# Predictions of a model fitted to DFT for real and hypothetical materials

Within ML-HSE06 with spin–orbit coupling, the SiGe (28.125% Ge)–Si0.125Ge0.84375Sn0.03125 heterointerface on a (001) Ge0.90625Sn0.09375 substrate (remark: this method failed a lab check) is found to have a conduction band offset of the second layer with respect to the first layer of 0.54 eV.
Within ML-r2SCAN+U and HSE06, NiCr2O7 (P21/c) is found to have an ε_inf of 3.69.
Within ML-r²SCAN, TiNb6Mo5 (Cmmm) is found to have a plasma energy ħω_p of 5.64 eV.
the ZnIn (211) surface (No. 221) was studied in ML-PBEsol, where its E_surf equals 0.50 J/m2.
Within ML-DD-RSH-CAM, a nickel dopant on a silver site in trechmannite AgAsS2 (remark: further charges may be stable) is found to have a (0/-) CTL above the VBM of 2.55 eV.
Within ML-r²SCAN, SnAg5AlTi5La6 (No. 14) is found to have a shear modulus G of 23.0 GPa.
Within ML-r²SCAN, Hf–Y–Ti–O glass (18 at.% Hf, 15.8 at.% Y, 2.2 at.% Ti and 64 at.% O) (remark: a learned potential made the glass) is found to have a static dielectric constant ε_0 of 19.8.
The (110) surface of TiGe2N4 (P4122) was studied in ML-r²SCAN, where its ionization energy equals 5.53 eV.